Machine-learning estimates, not calculations

compound; space group; case; functional; remark; result
orthorhombic nickel monosilicide; -; migration of the Sn_Si–V_Si pair; ML-estimated r2SCAN; -; migration barrier 1.87 eV
α-alumina; -; Fe_Al-As_O complex; ML-HSE06; -; binding energy (positive if they attract) (As_O(+3) + Fe_Al(+1) → As_O–Fe_Al(+4)) 0.98 eV
4H-silicon carbide; P6_3mc; In_Si-Cl_Si complex; surrogate HSE06; shallow levels aren't counted; transition level below conduction band (-1/-2) 0.25 eV
alpha-quartz silica; P3_221; C_O-Ba_Si complex; ML-estimated HSE06; -; binding energy (positive if they attract) (Ba_Si(0) + C_O(0) → Ba_Si–C_O(0)) 5.2 eV
β-silicon nitride; P6_3/m; Li_i-C_Si complex; surrogate HSE06; -; binding energy (positive if they attract) (C_Si(-2) + Li_i(+1) → C_Si–Li_i(-1)) 3.06 eV
monoclinic hafnium oxide; -; interstitial Mn diffusion, +1 charge state; estimated r2SCAN; -; migration barrier 3.04 eV
hexagonal lanthanum oxide; -; O_i-Cl_O complex; ML-HSE06; -; binding energy (positive if they attract) (Cl_O(+2) + O_i(+2) → Cl_O–O_i(+4)) 0.01 eV
InGaZnO4; P2/m; Mn on Ga's site next to Si on In's site, an ordered alloy; ML-HSE06; -; binding energy (positive if they attract) (between neutral defects) 0.12 eV
wurtzite aluminum nitride; -; H_i-Cd_Al complex; ML-estimated HSE06; -; binding energy (positive if they attract) (Cd_Al(0) + H_i(+1) → Cd_Al–H_i(+1)) 0.51 eV
rock-salt magnesium oxide; -; migration of the Br_O–V_O pair, +1 charge state; surrogate r2SCAN; -; migration barrier 4.54 eV
zinc-blende GaAs; F-43m; Al on Ga's site next to interstitial Fe; surrogate HSE06; -; binding energy (positive if they attract) (Al_Ga(0) + Fe_i(0) → Al_Ga–Fe_i(0)) 0.08 eV
C-type yttrium oxide; -; Lu_Y-Fe_Y complex; ML-estimated HSE06; -; binding energy (positive if they attract) (Fe_Y(0) + Lu_Y(0) → Fe_Y–Lu_Y(0)) 0.08 eV
diamond cubic Si; Fd-3m; S on Si's site next to interstitial Co; surrogate HSE06; shallow levels aren't counted; transition level below conduction band (+1/0) 0.13 eV
B4 zinc oxide; -; Li_i-V_Zn complex; ML-predicted HSE06; -; binding energy (positive if they attract) (v_Zn(-1) + Li_i(+1) → v_Zn–Li_i(0)) 1.83 eV
zinc-blende ZnS; -; migration of the As_Zn–V_Zn pair, -1 charge state; ML-predicted HSE06; -; migration barrier 1.98 eV
disilicon dinitride oxide; Cmc2_1; Ca_Si-Al_Si complex; ML-HSE06; shallow levels aren't counted; transition level above valence band (+1/0) 0.59 eV